Estimated by a model fitted to DFT

Q: What does estimated r2SCAN+rVV10 give for B13C2(01-12)/cubic ZrO2(110) (remark: this method failed a lab check: work of separation)?
A: The work of separation is 3.2 J/m².

Task: estimate the estimated r2SCAN+rVV10 result for tetragonal MoO2(100)/NiSi(001).
Answer: work of separation 1.8 J/m²

Task: estimate the estimated r2SCAN+rVV10 result for Cd(10-10)/6H SiC(0001)B (remark: this method failed a lab check: work of separation).
Answer: work of separation 2.3 J/m²

Q: What does estimated r2SCAN+rVV10 give for Pnma Ni2Si(001) on R-3 CaPtF6(11-20) (remark: this method failed a lab check: work of separation)?
A: The work of separation is 1.6 J/m².

Task: estimate the estimated r2SCAN+rVV10 result for Ta(110)/RuGa2(010) (remark: this method failed a lab check: work of separation).
Answer: work of separation 4 J/m²

Q: What does estimated r2SCAN+rVV10 give for Ac(110)/Ti2O(10-10)?
A: The work of separation is 2.5 J/m².

Task: estimate the estimated r2SCAN+rVV10 result for CoB(001)/Mo2C(010).
Answer: work of separation 4.9 J/m²

Task: estimate the estimated r2SCAN+rVV10 result for CoGa(110)/LaLuO3(100) (remark: this method failed a lab check: work of separation).
Answer: work of separation 1.4 J/m²

Task: estimate the estimated r2SCAN+rVV10 result for DyH2(110)/Cs(100).
Answer: work of separation 0.4 J/m²

Q: What does estimated r2SCAN+rVV10 give for PrN(100)/rhombohedral Ga2O3(01-12)?
A: The work of separation is 2.4 J/m².

Q: What does estimated r2SCAN+rVV10 give for Cr(110) on YSi(010) (CrB structure) (remark: this method has passed no lab check, and failed one on pairs that react)?
A: The work of separation is 2.5 J/m².

Q: What does estimated r2SCAN+rVV10 give for Pd(111) in contact with CaMoO4(112) (remark: this method failed a lab check: a work of adhesion's change between two substrates)?
A: The work of separation is 0.8 J/m².

Q: What does estimated r2SCAN+rVV10 give for hexagonal Co(0001)/TaGe2(10-11)?
A: The work of separation is 3.3 J/m².

Task: estimate the estimated r2SCAN+rVV10 result for Co(0001) in contact with W5Si3(101) (remark: this method has passed no lab check, and failed one on pairs that react).
Answer: work of separation 4.3 J/m²

Task: estimate the estimated r2SCAN+rVV10 result for Fe2B(211)/NiAs(10-10).
Answer: work of separation 2.4 J/m²

Q: What does estimated r2SCAN+rVV10 give for La(111) in contact with OsO2(110) (remark: this method has passed no lab check, and failed one on pairs that react)?
A: The work of separation is 4.4 J/m².

Task: estimate the estimated r2SCAN+rVV10 result for Ag(100)/Fe3Al2Si3(001) (remark: this method failed a lab check: work of separation).
Answer: work of separation 2.3 J/m²

Task: estimate the estimated r2SCAN+rVV10 result for NbC(100)/Cu2CdSiS4(010) (remark: this method failed a lab check: work of separation).
Answer: work of separation 0.9 J/m²

Task: estimate the estimated r2SCAN+rVV10 result for Fm-3m ZrB12(111) on R-3c Ni3C(01-12).
Answer: work of separation 4.9 J/m²

Task: estimate the estimated r2SCAN+rVV10 result for P21 HfZrO4(001) [ferroelectric hafnia (100)] on R-3c Ba3W2O9(01-12).
Answer: work of separation 0.8 J/m²

Task: estimate the estimated r2SCAN+rVV10 result for Hf3Al3C5(0001)/Ta2B(101).
Answer: work of separation 3.8 J/m²

Task: estimate the estimated r2SCAN+rVV10 result for TiSi2(010) (Fddd)/YZn(110).
Answer: work of separation 2.6 J/m²

Q: What does estimated r2SCAN+rVV10 give for Al(111) in contact with Si-terminated Mo5Si3(110) (remark: this method has passed no lab check, and failed one on pairs that react)?
A: The work of separation is 2.1 J/m².

Task: estimate the estimated r2SCAN+rVV10 result for Ti5Si4(001)/FeCo(110).
Answer: work of separation 3.8 J/m²